Throughout this document, values are a machine-learned model's estimates of what the named functional would produce, not calculations or measurements. Some random noise has been added.

The ML-estimated HSE06 hybrid DFT value of the interstitial binding energy (relative to the existing neutral cluster and a distant neutral interstitial, positive if bound) for an extra platinum atom between lattice sites held at a single Ga3V defect in Si-I is about 3.75 eV.
Evaluating the complex binding energy (neutral defects, energy cost of separating the pair) for interstitial Na paired with interstitial Ag in diamond cubic silicon with ML-estimated HSE06 hybrid DFT gives 0.5 eV.
The value we adopt for the ML-estimated HSE06 hybrid DFT Eb (positive if bound) for neutral pair from neutral constituents of C on Ge's site next to Ru on Si's site in zinc-blende SiGe (F-43m, an ordered alloy) is 0.7 eV.
Our ML-estimated HSE06 hybrid DFT estimate of the total association energy (energy released when the vacancy and all dopants come together, all species neutral) for the Bi2Si2V cluster in diamond-cubic Ge (Fd-3m) is 3.3 eV.
[ML-estimated HSE06 hybrid DFT] The incremental interstitial binding energy for a cluster of one Bi substituted next to a vacancy in diamond cubic Si (Fd-3m) after capturing interstitial tantalum (remark: all defects neutral) is 2.9 eV.
Evaluating the binding energy Eb (neutral defects, isolated defects minus complex) for the Al_Si-Se_Si associate in zinc-blende Si0.5Ge0.5 (an ordered alloy) with ML-estimated HSE06 hybrid DFT gives 1.4 eV.
With the ML-estimated HSE06 hybrid DFT functional, the Eb (energy cost of separating the pair) for neutral pair from neutral constituents for a P–Zn defect pair (P_Ge–Zn_Ge) in zinc blende SiGe (F4̄3m, #216, alloy in an ordered configuration) works out to 1.7 eV.
The value we adopt for the ML-estimated HSE06 hybrid DFT binding energy E_b (neutral pair from neutral constituents, energy released on pairing) of Na on Ge's site next to interstitial Fe in diamond-cubic Ge (Fd-3m) is 2.1 eV.
For α-Ge containing an interstitial iron atom attached to a complex of one vacancy and four Te on adjoining lattice sites, the incremental binding energy (separate cluster and interstitial minus the combined complex, all neutral) expected from ML-estimated HSE06 hybrid DFT is about 1.6 eV.
This section concerns the lithium–tantalum complex (Li$_\text{i}$–Ta$_\text{Ge}$) in Ge, whose binding energy (positive if they attract) (between neutral defects) in ML-estimated HSE06 hybrid DFT is about 0.9 eV.
